| compound | symmetry | theory | predicted band-gap energy [eV] |
|---|---|---|---|
| orthorhombic FrSbTeO6 | Imma, orthorhombic | ML-G0W0 with spin-orbit coupling | 3.22 |